Machine-learning estimates, not calculations

Ag(111)/Mo2N(100) stack by ML-estimated r²SCAN+rVV10 (remark: this method has passed no lab check, and failed one on pairs that react) -> interfacial cleavage energy 2.25 J m⁻²
P6_3/mmc Pm(0001) on Fd-3m PrPt2(110) by ML-estimated r²SCAN+rVV10 -> work of separation (WoS) 3.18 J m⁻²
Ni(001)/Ti2N(111) stack by ML-estimated r²SCAN+rVV10 (remark: this method has passed no lab check, and failed one on pairs that react) -> interfacial cleavage energy 3.95 J m⁻²
P63mc ZnO(10-10) on Pnma Ca2Sn(001) by ML-estimated r²SCAN+rVV10 -> work of separation (WoS) 1.82 J m⁻²